Approximate values: calculated results with some random noise added.

We report the approximate HSE migration barrier in all three dimensions for diffusion of the N_O-V_O complex in corundum alumina (singly negative) (remark: At the highest saddle the closed shell isn't the lowest electronic state) as 5.0 eV.
The table lists the approximate HSE migration barrier in all three dimensions for Mg migration by the vacancy mechanism in GaSb (F-43m, zinc-blende, on Ga's site, paired with a vacancy of Ga, charge -4) (remark: The guest and the vacancy have formal charges of one sign, so they may repel, and be kept together only by the definition; In r2SCAN a form with the empty site further from the guest, or the host further rearranged, lies up to 0.1 eV below the lowest compact form; The r2SCAN search in 128 sites also met a path whose top is at only about 1.6 eV) as about 1.71 eV.
The short answer is that the approximate r²SCAN migration energy barrier Em parallel to the (0 0 1) plane for Mg diffusing interstitially in bulk 2H-tungsten disulfide (doubly positive) is about 0.9 eV.
When H diffusing interstitially in fcc iridium is treated with approximate r²SCAN, the migration barrier in all three dimensions is 0.13 eV.
The approximate HSE number for the migration barrier in all three dimensions of Zr diffusing interstitially in diamond-cubic silicon (singly positive, unpaired electrons: 3) (remark: If the spin changes on the way, to 1 unpaired electrons, the barrier in r2SCAN could be as low as 2.15 eV; If the spin changes on the way, to 1 unpaired electrons, the barrier in HSE06 could be as low as 2.20 eV) is about 2.5 eV.
For the energy barrier for migration along [0 0 1] of H migration by the interstitial mechanism in TaN (P-6m2, WC-type), approximate r²SCAN yields 1.9 eV.
Approximate r²SCAN migration barrier in all three dimensions for Cr diffusing interstitially in zinc-blende boron arsenide (net charge 0) (remark: At the highest saddle the closed shell isn't the lowest electronic state; If the spin changes on the way, to 4 unpaired electrons, the barrier in r2SCAN could be as low as 1.86 eV; If the spin changes on the way, to 4 unpaired electrons, the barrier in HSE06 could be as low as 1.51 eV; If the spin changes on the way, to 2 unpaired electrons, the barrier in r2SCAN in the smaller cell could be as low as 2.58 eV): about 3.73 eV.
In this work, the migration barrier in all three dimensions for He diffusing interstitially in zinc-blende boron arsenide (net charge 0) at the approximate HSE level is about 1.16 eV.
The approximate HSE migration barrier in all three dimensions for Co migration by the interstitial mechanism in SiC (F-43m, 3C, charge +1, unpaired electrons: 2) is about 2.1 eV.
